At the ML-RPBE level, the Li4Al20O31 (01-12) surface (space group R3) shows an adsorption energy of atomic nitrogen at the GGA-RPBE level of 0.95 eV.

According to an ML model of the study of adsorption in HSE06 (starting from r2SCAN's structures), the (110) surface of CuIn2O4 (space group I-4) has a hybrid-DFT (HSE06) adsorption energy for *F of 0.80 eV.

At the ML-RPBE level, the Pd5Zn2Sb (001) surface (space group I4/mmm) shows an adsorption energy of atomic hydrogen at the GGA-RPBE level of -0.13 eV.

At the ML-RPBE level, the (0001) surface of EuMg5Bi2Sb2 (space group P-3m1) shows an adsorption energy of CO calculated with the RPBE functional of -0.31 eV.

At the ML-DFT-r2SCAN level, the BaCuGe3 (131) surface (space group Cmmm) shows an E_ad of S using r²SCAN of -1.48 eV.

At the ML-RPBE level, the W2N3 (30-31) surface (space group P-6m2) shows an adsorption energy of atomic oxygen at the GGA-RPBE level of -1.07 eV.

At the ML-RPBE level, the (160) surface of Al4SbP3 (space group Amm2) shows an adsorption energy of atomic hydrogen at the GGA-RPBE level of 0.17 eV.

According to an ML model of the study of adsorption in HSE06+D4 (starting from r2SCAN's structures), the (0001) surface of La3AlN (space group P63/mmc) has an adsorption energy ΔE_H calculated with HSE06+D4 of -1.11 eV.

At the ML-DFT-r2SCAN level, the Sr4CaY3Bi4 (10-12) surface (space group P-6c2) shows an energy of adsorption of CO (r²SCAN meta-GGA) of -2.46 eV.

At the ML-DFT-r2SCAN level, the PdB (111) surface (space group Cmcm) shows an E_ad of C using r²SCAN of 2.77 eV.

At the ML-RPBE level, the Sr4CaSi2 (011) surface (space group Pmc2_1) shows an adsorption energy of atomic hydrogen at the GGA-RPBE level of -0.69 eV.

At the ML-RPBE level, the Mn3Au (001) surface (space group P4/nmm) shows an adsorption energy of CO calculated with the RPBE functional of -0.98 eV.

According to ML-DFT-r2SCAN, the (110) surface of Ni4Rh4Ga (space group I4/mmm) has an E_ad of N using r²SCAN of -0.47 eV.

At the ML model of the study of adsorption in HSE06+D4 (starting from r2SCAN's structures) level, the (111) surface of ZrRu (space group Pm-3m) shows a HSE06-D4 adsorption energy of CO of -2.71 eV.

According to ML-RPBE, the (110) surface of Li3Zr3GaB2Pd3 (space group F-43m) has an adsorption energy of atomic carbon at the GGA-RPBE level of 1.46 eV.

At the ML model of the study of adsorption in HSE06+D4 (starting from r2SCAN+rVV10's structures) level, the ordered Al0.5Ga0.5As0.6P0.4 (010) surface (space group C2/c) shows an adsorption energy ΔE_S calculated with HSE06+D4 of -0.40 eV.